Estimates, from a fitted model

# ML-estimated highest optical phonon frequency [cm⁻¹]; ML-estimated Debye temperature θ_D [kelvin]; ML-estimated atomic volume [Å³]
copper molybdenum oxide (CuMo3O), 500 393 13.12
Co2P2C6O9, 2000 279 17.30
La(AsO3)3, 960 362 13.63
KGeI3 (potassium germanium iodide), 170 128 40.4
Tm-Sn-Ru compound TmSn12Ru4, 240 258 21.5
InSb0.96Bi0.04, 180 203 34.3
RbFe(TeO4)2, 860 331 14.90
europium indium iron selenide (EuIn2Fe2Se6), 270 190 25.4
Sn2H2O3, 2100 237 14.52
cubic cobalt zinc iron oxide (Co0.15Zn0.85Fe2O4) (Fd-3m, #227), 670 537 10.61
sodium lithium gold bromide (Na2LiAuBr6), 280 135 28.5
Cs2F10IrNi2, 610 227 15.99
LiH4BrO4, 2600 308 10.59
gallium silicide (Ga4Si3), 370 374 19.43
Ca-Dy-Bi compound Ca3.6Dy0.4Bi3, 200 185 31.7
strontium magnesium telluride (Sr0.02Mg0.98Te), 270 194 33.0
Na0.8Li0.2Pr2OsO6, 750 379 12.89
Si2Br2O3, 1300 236 21.9
SrGa2S4 (strontium thiogallate), 410 290 23.6
calcium chromium molybdenum oxide (CaCrMoO7), 1000 304 14.94
cubic magnesium zinc selenide (MgZn2Se3) (F-43m, #216), 290 264 23.7
cesium silver selenide (CsAgSe2), 220 128 32.4
KSiNO, 1100 540 13.78
Sr3ZrSn2O9, 780 508 13.43
Sm3ONTe2, 510 221 24.3
O0.97N0.03, 2000 207 14.45
InSb2Pb4, 120 126 30.2
hafnium molybdenum oxide (Hf2MoO7), 930 416 12.33
Mn0.15Fe0.85CO3, 1500 497 10.12
chromium tungsten selenide (Cr2WSe6), 330 235 20.4
Sm0.2Pr0.282Gd0.018Sr0.5MnO3, 670 500 11.49
cerium vanadium sulfide (Ce3VS6), 340 297 22.2